{"formula": "β-(Al₀.₆₂₅Ga₀.₃₇₅)₂O₃/β-Ga₂O₃ heterostructure on a (001) β-Ga₂O₃ substrate", "xc": "an ML model of a dielectric-dependent hybrid with spin–orbit coupling", "remark": "this method failed a lab check", "valence-band offset (β-Al₁.₂₅Ga₀.₇₅O₃ minus β-Ga₂O₃) [eV]": -0.18}